Machine-learning estimates, not calculations

Within surrogate r2SCAN+rVV10, a Cu₃Au(111) coating on CoSi₂(110) (remark: this method has passed no lab check, and failed one on pairs that react) is found to have an ideal work of separation (W_sep) of 2.94 J m⁻². Within surrogate r2SCAN+rVV10, trigonal Sm₂O₂Se(011̄1) covered by monoclinic As₂Te₃(100) is found to have a separation work of 0.22 J m⁻².